1. (101)-oriented ZnPd2Dy surface [Pnma, no. 62]: ML-r2SCAN meta-GGA work function 3.3 eV
2. Ti$_{2}$AuGa$_{5}$ [P4/mmm, no. 123], (1 1 2) surface: ML-r2SCAN meta-GGA work function 4.4 eV
3. hexagonal MnAs(10$\bar{1}$0)/hexagonal AlN(10$\bar{1}$0) stack: ML-r²SCAN+rVV10 (remark: this method failed a lab check) work of separation 1.3 J/m²
4. tetragonal Bi$_{2}$O$_{2}$Te(101)/tetragonal Sr$_{2}$TiO$_{4}$(001): ML-r²SCAN+rVV10 with HSE06 band edges valence offset (film less substrate) 2.0 eV
5. La$_{2}$Cu$_{2}$O$_{2}$TeS [P4mm, no. 99], point defect C$_{\mathrm{O}}$: ML-r²SCAN with HSE06 band edges (remark: further charges may be stable) transition level above valence band (0/-1) 0.5 eV
6. amorphous Al91La9 oxide: ML-r²SCAN with HSE06's shift (remark: a learned potential made the glass; this method failed a lab check) estimated Tauc gap 6.3 eV
7. non-crystalline germanium-arsenic-tellurium (9 at.% Ge, 23 at.% As and 68 at.% Te): an ML model of a learned potential density 5.4 g/cm³
8. non-crystalline Sn-Zn-Ga-O (cation ratio Sn:Zn:Ga = 39:34:27): ML-r²SCAN+rVV10 (remark: a learned potential made the glass) formation energy -1.8 eV/atom